Surrogate-model predictions

At the ML-r2SCAN+rVV10 level, Nb5Ge3 (211) grown on MoGe2 (101) shows a work of separation W_sep of 3.12 J/m².